CaLa4Ti4O15 (P-3c1), (01-12)-oriented surface, from the bulk band edges by ML-HSE06 → valence band maximum below the vacuum level 6.6 eV
YNbO4 (P42/mcm), (100)-oriented surface, from the bulk band edges by ML-HSE06 → valence band maximum below the vacuum level 8.1 eV
Rh2O3(II)-type Ga2O3, (100)-oriented surface, from the bulk band edges by ML-HSE06 → valence band maximum below the vacuum level 7.9 eV
Ag3AlSe3 (P21/c), (100)-oriented surface, from the bulk band edges by ML-HSE06 → valence band maximum below the vacuum level 5.8 eV